Properties predicted by machine learning (not first-principles results):

Formula & Space group & Case & Functional & Remark & Result \\
\hline
amorphous Ca57Y30Al13 oxide & - & - & ML-r²SCAN+rVV10 & a learned potential made the glass & energy of formation -3.34 eV atom⁻¹ \\
amorphous Si–Y–Sr–O (22.2 at.% Si, 9.8 at.% Y, 4.4 at.% Sr and 63.6 at.% O) & - & - & ML-r2SCAN & a learned potential made the glass & predicted gap with tail states 4.63 eV \\
PbSnO$_{3}$/NaSbO$_{3}$ heterojunction, strained to KTaO$_{3}$ (001) & - & - & an ML model of a dielectric-dependent hybrid+SOC & this method failed a lab check & conduction band discontinuity ΔE$_{c}$ (positive if higher in the second layer) -1.48 eV \\
Li$_{3}$Mn$_{3}$CuBiO$_{8}$ & #160 & T/K = 300 & ML-r²SCAN+U & - & isotopically pure κ$_{ph}$ 2.78 W/(m K) \\
Zr$_{2}$PaTi$_{2}$Mn$_{2}$Bi$_{2}$C$_{4}$ & #139 & (112) surface & ML-r2SCAN & - & work function Φ 3.59 eV \\
YCuSe$_{2}$ & #19 & - & ML-r2SCAN & - & shear modulus 29.7 GPa \\
W(100) contact to 1L-MoS$_{2}$ & - & - & ML-r²SCAN+rVV10 with HSE06 band edges & this method failed a lab check & n-type barrier height 0.82 eV \\
tetragonal WSi$_{2}$(110)/monoclinic Y$_{2}$GeO$_{5}$(20-1) contact & - & - & ML-r²SCAN+rVV10 with HSE06 band edges & this method failed a lab check & n-type barrier height 1.76 eV \\
Mg$_{4}$SnN$_{4}$ & #87 & - & ML-DD-r²SCANH with spin-orbit coupling & - & predicted VBM–CBM gap 2.27 eV \\
Zn$_{4}$GaTe$_{3}$W$_{4}$Se$_{9}$ & #2 & - & ML-r2SCAN & - & shear modulus 24.5 GPa \\
3C-Ag(100)/tetragonal CaHI(001) contact, coincidence cell 2 & - & - & ML-r²SCAN+rVV10 with HSE06 band edges & this method failed a lab check & n-type barrier height 0.87 eV \\
SbPO$_{4}$ & #13 & - & ML-r²SCAN+U and HSE06 & - & low-frequency dielectric constant 16.6 \\
CaNbSr & P4/nmm & - & ML-r2SCAN & - & enthalpy of formation 0.12 eV atom⁻¹ \\
CsCrSnS$_{4}$ & #6 & - & ML-HSE06 & - & predicted VBM–CBM gap 2.13 eV \\
ZrGe$_{2}$ & #191 & germanium vacancy (V$_\text{Ge}$) diffusion, path: the easiest & ML-r²SCAN on a learned potential's paths & - & migration barrier E$_{m}$ 0.23 eV \\
HgPuV$_{2}$O$_{8}$ & #12 & - & ML-r2SCAN & - & low-frequency dielectric constant 11.7 \\
amorphous SiO$_{2}$/HfO$_{2}$ stack with an oxide layer whose cations are 50% terbium and 50% lanthanum at a combined areal density of 3.6×10¹⁴ cm⁻² & - & - & ML-r2SCAN & a learned potential made the glass; this method failed a lab check; the HfO2 is largely crystalline & change in threshold voltage -0.540 V \\
Cd$_{3}$NpO$_{6}$ & #148 & - & ML-r2SCAN & - & CBM effective mass 1.76 m₀ \\
CdPb$_{3}$Se$_{4}$ & #215 & - & ML-HSE06 & - & optical permittivity ε$_{opt}$ 9.0 \\
AgBiGe$_{2}$As$_{4}$ & #8 & - & ML-HSE06 & - & predicted VBM–CBM gap 0.00 eV \\
SiS2 & P21/c & Ti on Si's site, in the growth that favours it most & ML-r²SCAN with HSE06 band edges & further charges may be stable & defect formation energy with E$_{F}$ halfway between the VBM and CBM 0.81 eV \\
Si2B7P7 & R3m & - & ML-r²SCAN+rVV10 & - & predicted VBM–CBM gap 0.82 eV \\
rhombohedral AgScO$_{2}$(01-12) on a rhombohedral MgCN$_{2}$(01-12) substrate & - & - & ML-r²SCAN+rVV10 & this method failed a lab check & work of separation per unit area 0.78 J/m2 \\
Pt3Si4P6 & P21/m & - & ML-r2SCAN & - & effective hole mass 0.36 m₀ \\